Values estimated by a neural network for materials that may not exist (not first-principles results).

| crystal | theory | remark | result |
|---|---|---|---|
| In₀.₂₅Al₀.₄₃₇₅Ga₀.₃₁₂₅Sb/Al₀.₈₁₂₅Ga₀.₁₈₇₅Sb heterojunction on GaSb(110) | ML-HSE06 + SOC | this method failed a lab check | CBO (Al₀.₈₁₂₅Ga₀.₁₈₇₅Sb relative to In₀.₂₅Al₀.₄₃₇₅Ga₀.₃₁₂₅Sb) 0.1 eV |
| ZnS0.25Se0.5Te0.25/Al0.6875Ga0.3125As0.3125P0.6875 on InP(001) | ML-HSE06 + SOC | this method failed a lab check | CBO (Al₀.₆₈₇₅Ga₀.₃₁₂₅As₀.₃₁₂₅P₀.₆₈₇₅ relative to ZnS₀.₂₅Se₀.₅Te₀.₂₅) -0.1 eV |
| In₀.₂₅Ga₀.₇₅As/Zn₀.₅₆₂₅Cd₀.₃₁₂₅Mg₀.₁₂₅Se heterojunction on GaAs(001) | ML-HSE06 + SOC | this method failed a lab check | CBO (Zn₀.₅₆₂₅Cd₀.₃₁₂₅Mg₀.₁₂₅Se relative to In₀.₂₅Ga₀.₇₅As) 0.1 eV |
| Si0.21875Ge0.78125/Si0.46875Ge0.53125 on Si(001) | ML-HSE06 + SOC | this method failed a lab check | CBO (Si₀.₄₆₈₇₅Ge₀.₅₃₁₂₅ relative to Si₀.₂₁₈₇₅Ge₀.₇₈₁₂₅) -0.1 eV |
| In₀.₀₆₂₅Ga₀.₉₃₇₅N/ZnO heterojunction on In₀.₂₅Ga₀.₇₅N(0001) | ML-HSE06 + SOC | this method failed a lab check | CBO (ZnO relative to In₀.₀₆₂₅Ga₀.₉₃₇₅N) -0.2 eV |
| Al₀.₈₁₂₅Ga₀.₁₈₇₅As₀.₁₂₅Sb₀.₈₇₅/In₀.₈₁₂₅Al₀.₀₆₂₅Ga₀.₁₂₅As heterojunction on InP(110) | ML-HSE06 + SOC | this method failed a lab check | CBO (In₀.₈₁₂₅Al₀.₀₆₂₅Ga₀.₁₂₅As relative to Al₀.₈₁₂₅Ga₀.₁₈₇₅As₀.₁₂₅Sb₀.₈₇₅) -0.8 eV |
| Si0.9375Sn0.0625/Ge on Si0.5Ge0.5(110) | ML-HSE06 + SOC | this method failed a lab check | CBO (Ge relative to Si₀.₉₃₇₅Sn₀.₀₆₂₅) 0.3 eV |
| ZnTe/Hg₀.₁₈₇₅Zn₀.₁₈₇₅Mg₀.₆₂₅S₀.₆₂₅Se₀.₃₇₅ heterojunction on Si(110) | ML-HSE06 + SOC | this method failed a lab check | CBO (Hg₀.₁₈₇₅Zn₀.₁₈₇₅Mg₀.₆₂₅S₀.₆₂₅Se₀.₃₇₅ relative to ZnTe) -0.5 eV |
| Al0.375Ga0.625As0.6875P0.3125/Al0.9375Ga0.0625P on GaAs(001) | ML-HSE06 + SOC | this method failed a lab check | CBO (Al₀.₉₃₇₅Ga₀.₀₆₂₅P relative to Al₀.₃₇₅Ga₀.₆₂₅As₀.₆₈₇₅P₀.₃₁₂₅) -0.6 eV |
| Si0.71875Ge0.15625Sn0.125/Zn0.4375Mg0.5625S0.9375Te0.0625 on Si0.4375Ge0.5625(001) | ML-HSE06 + SOC | this method failed a lab check | CBO (Zn₀.₄₃₇₅Mg₀.₅₆₂₅S₀.₉₃₇₅Te₀.₀₆₂₅ relative to Si₀.₇₁₈₇₅Ge₀.₁₅₆₂₅Sn₀.₁₂₅) 0.4 eV |
| Al₀.₃₇₅Ga₀.₆₂₅As₀.₃₇₅Sb₀.₆₂₅/In₀.₅Al₀.₅As heterojunction on GaAs(001) | ML-HSE06 + SOC | this method failed a lab check | CBO (In₀.₅Al₀.₅As relative to Al₀.₃₇₅Ga₀.₆₂₅As₀.₃₇₅Sb₀.₆₂₅) -0.2 eV |
| GaAs0.5P0.5/Al0.125Ga0.875As0.25P0.75 on InP(001) | ML-HSE06 + SOC | this method failed a lab check | CBO (Al₀.₁₂₅Ga₀.₈₇₅As₀.₂₅P₀.₇₅ relative to GaAs₀.₅P₀.₅) 0.0 eV |
| Si0.90625Ge0.09375/Si on Si0.75Ge0.25(001) | ML-HSE06 + SOC | this method failed a lab check | CBO (Si relative to Si₀.₉₀₆₂₅Ge₀.₀₉₃₇₅) -0.1 eV |
| InAs₀.₈₇₅Sb₀.₁₂₅/In₀.₉₃₇₅Ga₀.₀₆₂₅P₀.₃₁₂₅Sb₀.₆₈₇₅ heterojunction on Al₀.₉₃₇₅Ga₀.₀₆₂₅Sb(001) | ML-HSE06 + SOC | this method failed a lab check | CBO (In₀.₉₃₇₅Ga₀.₀₆₂₅P₀.₃₁₂₅Sb₀.₆₈₇₅ relative to InAs₀.₈₇₅Sb₀.₁₂₅) 0.5 eV |
| In₀.₉₃₇₅Al₀.₀₆₂₅As/Hg₀.₄₃₇₅Cd₀.₅₆₂₅Te heterojunction on GaSb(001) | ML-HSE06 + SOC | this method failed a lab check | CBO (Hg₀.₄₃₇₅Cd₀.₅₆₂₅Te relative to In₀.₉₃₇₅Al₀.₀₆₂₅As) 0.5 eV |
| In₀.₅₆₂₅Al₀.₄₃₇₅Sb/In₀.₈₇₅Ga₀.₁₂₅Sb heterojunction on InP(001) | ML-HSE06 + SOC | this method failed a lab check | CBO (In₀.₈₇₅Ga₀.₁₂₅Sb relative to In₀.₅₆₂₅Al₀.₄₃₇₅Sb) -0.4 eV |